Al0.5Ga0.5As/In0.8125Al0.1875P on In0.1875Ga0.8125As(110) | ML-HSE06 + spin-orbit coupling (remark: this method failed a lab check) | VBO (Al₀.₅Ga₀.₅As relative to In₀.₈₁₂₅Al₀.₁₈₇₅P): 0.2 eV
In₀.₆₈₇₅Al₀.₀₆₂₅Ga₀.₂₅As₀.₆₈₇₅P₀.₃₁₂₅/Al₀.₆₂₅Ga₀.₃₇₅As₀.₅Sb₀.₅, pseudomorphic on In₀.₃₇₅Al₀.₆₂₅As(001) | ML-HSE06 + spin-orbit coupling (remark: this method failed a lab check) | VBO (In₀.₆₈₇₅Al₀.₀₆₂₅Ga₀.₂₅As₀.₆₈₇₅P₀.₃₁₂₅ relative to Al₀.₆₂₅Ga₀.₃₇₅As₀.₅Sb₀.₅): -0.3 eV
In₀.₅₆₂₅Al₀.₄₃₇₅As₀.₅Sb₀.₅/InₓGa₁₋ₓAs (x = 0.8125), pseudomorphic on GaSb(110) | ML-HSE06 + spin-orbit coupling (remark: this method failed a lab check) | VBO (In₀.₅₆₂₅Al₀.₄₃₇₅As₀.₅Sb₀.₅ relative to In₀.₈₁₂₅Ga₀.₁₈₇₅As): 0.1 eV
gallium arsenide/silicon, pseudomorphic on GaAs(001) | ML-HSE06 + spin-orbit coupling (remark: this method failed a lab check) | VBO (GaAs relative to Si): 0.1 eV
Zn₀.₅Mg₀.₅S₀.₆₂₅Se₀.₃₇₅/GaAs₁₋ₓPₓ (x = 0.5625), pseudomorphic on GaAs(001) | ML-HSE06 + spin-orbit coupling (remark: this method failed a lab check) | VBO (Zn₀.₅Mg₀.₅S₀.₆₂₅Se₀.₃₇₅ relative to GaAs₀.₄₃₇₅P₀.₅₆₂₅): -1.5 eV
Al₀.₃₇₅Ga₀.₆₂₅P₀.₄₃₇₅Sb₀.₅₆₂₅/InₓGa₁₋ₓAs (x = 0.5625), pseudomorphic on InAs(001) | ML-HSE06 + spin-orbit coupling (remark: this method failed a lab check) | VBO (Al₀.₃₇₅Ga₀.₆₂₅P₀.₄₃₇₅Sb₀.₅₆₂₅ relative to In₀.₅₆₂₅Ga₀.₄₃₇₅As): 0.1 eV
GaAs0.625Sb0.375/Si0.03125Ge0.96875 on Ge(110) | ML-HSE06 + spin-orbit coupling (remark: this method failed a lab check) | VBO (GaAs₀.₆₂₅Sb₀.₃₇₅ relative to Si₀.₀₃₁₂₅Ge₀.₉₆₈₇₅): 0.0 eV
gallium arsenide/Al₀.₂₅Ga₀.₇₅As₀.₅₆₂₅Sb₀.₄₃₇₅, pseudomorphic on GaAs(110) | ML-HSE06 + spin-orbit coupling (remark: this method failed a lab check) | VBO (GaAs relative to Al₀.₂₅Ga₀.₇₅As₀.₅₆₂₅Sb₀.₄₃₇₅): -0.5 eV